Within ML-r2SCAN, Zn2AlSbN4 (space group Pmn2_1, orthorhombic) (temperature: 300) is found to have an isotopically pure average lattice thermal conductivity at room temperature (r2SCAN, BTE) of 53 W m⁻¹ K⁻¹.
cubic Pt(111)/rhombohedral Ni3Se2(10-11) was studied in ML-r2SCAN+rVV10 (remark: this method failed a lab check), where its separation work equals 2.1 J m-2.
Within an ML model of a dielectric-dependent hybrid + spin-orbit coupling, the LaAlO3/AgTaO3 heterojunction (substrate: YGaO3(001)) (remark: this method failed a lab check) is found to have a valence band offset (first layer relative to the second layer) of -0.7 eV.
Within ML-r2SCAN, Cs4PtS (102) (space group P4/mmm, tetragonal) is found to have a carbon adsorption energy calculated with the r²SCAN functional of 3.7 eV.
Within ML-r2SCAN+rVV10, amorphous Sb60P24B16 oxide (remark: a learned potential made the glass) is found to have a ΔEf of -1.7 eV/atom.
Sr3Mo2O9 (space group C2/c, monoclinic) was studied in ML-r2SCAN, where its isotopically pure average lattice thermal conductivity at room temperature (r2SCAN, BTE) equals 1.3 W m⁻¹ K⁻¹.
Within an ML model of a dielectric-dependent hybrid + spin-orbit coupling, the LaGaO3/LaScO3 heterojunction (substrate: LSAT(001)) (remark: this method failed a lab check) is found to have a valence band offset (first layer relative to the second layer) of -0.2 eV.
Sc2Ir3Al (space group I4_1/amd, tetragonal) was studied in ML-r2SCAN, where its intraband plasma frequency equals 2.0 eV.
Within ML-r2SCAN with HSE06's shift, melt-quenched amorphous Hf0.62Ba0.22Y0.16O1.53N0.11 (remark: a learned potential made the glass; this method failed a lab check) is found to have a predicted band gap energy by the Tauc method of 4.4 eV.
Ta3FeN (111) (space group Cmcm, orthorhombic) was studied in ML-r2SCAN, where its work function φ equals 4.1 eV.
rhombohedral RbSmO2(0001)/cubic CoSb3(110) was studied in ML-r2SCAN+rVV10 with HSE06 band edges (remark: 4f levels left out), where its valence band offset (film relative to the substrate) equals -0.6 eV.
Within ML-GW (G0W0 from r2SCAN), MgGa2S4 (space group P-42m, tetragonal) is found to have a predicted E_gap of 3.9 eV.
Within ML-HSE06, YAl14Ga2FeO27 (space group Pm) is found to have an optical permittivity ε_opt of 3.2.
Within ML-r2SCAN, Y3AsSe3 (space group P2_12_12_1, orthorhombic) is found to have a predicted E_gap of 0.9 eV.
Within ML-r2SCAN, amorphous Sc73Co27 oxide (remark: a learned potential made the glass) is found to have an εs of 19.
Within ML-r2SCAN, V2Ga5 deposited on F-terminated diamond(111) is found to have an interfacial energy γ of -4.1 J m-2.
The point defect In_{Cd} in Cd2TeSe (space group P3m1, trigonal) was studied in ML-r2SCAN+rVV10 with HSE06 band edges (remark: further charges may be stable), where its donor level (1+/0) above Ev equals 1.1 eV.
Within ML-r2SCAN, Dy5AsS5 (space group C2/m) is found to have a shear modulus μ of 51 GPa.
CaPd2Ge (space group Cmcm, orthorhombic) was studied in ML-r2SCAN, where its intraband plasma frequency equals 4.4 eV.
amorphous Ni71Bi29 oxide was studied in ML-r2SCAN with HSE06's shift (remark: a learned potential made the glass; this method failed a lab check), where its predicted band gap energy by the Tauc method equals 3.2 eV.
Within ML-r2SCAN+rVV10, monoclinic TaAs2(100)/tetragonal SnO2(110) (remark: this method failed a lab check) is found to have a separation work of 1.6 J m-2.
YIr on 4H-SiC(000-1) was studied in ML-r2SCAN, where its interfacial energy γ equals 1.3 J m-2.
SrDyInIrO7 (space group Pbca, orthorhombic) was studied in ML-r2SCAN (remark: 4f levels left out), where its predicted E_gap equals 0.8 eV.
TiPt5Ge2 (space group I4/mmm, tetragonal) was studied in ML-r2SCAN, where its bulk modulus K equals 177 GPa.
Within ML-r2SCAN+rVV10 with HSE06 band edges, hexagonal Ti3SiC2(0001)/cubic Cu3TaSe4(110) (remark: this method failed a lab check) is found to have an Ec − EF at the interface of 0.7 eV.
Within ML-r2SCAN, YAu2Ga3 (space group C2/m, monoclinic) is found to have an intraband plasma frequency of 4.2 eV.
IrTe2/monolayer PdSe2 was studied in ML-r2SCAN+rVV10 with HSE06 band edges (remark: this method failed a lab check), where its Ec − EF at the interface equals 1.2 eV.
monolayer PtTe2 on graphite was studied in ML-r2SCAN+rVV10, where its unrelaxed separation energy per unit area equals 0.3 J m-2.
Au2Bi deposited on Si(110), with P segregated at the interface was studied in ML-r2SCAN with HSE06 band edges (remark: this method failed a lab check), where its Ec − EF at the interface equals 0.5 eV.
Within ML-r2SCAN+rVV10 with HSE06 band edges, cubic ZnTe(110)/monoclinic VS4(11-1) is found to have a valence band offset (film relative to the substrate) of 0.4 eV.
Mg2Al2Te2S3 (space group P-3m1, trigonal) (T/K = 300) was studied in ML-r2SCAN+rVV10, where its lattice thermal conductivity κ_pure of isotopically pure material equals 4 W m⁻¹ K⁻¹.
Zn2AuF5 (space group C2/c, monoclinic) was studied in ML-r2SCAN0 (remark: without LO-TO splitting), where its maximum zone-center phonon frequency (no LO-TO splitting) equals 534 cm⁻¹.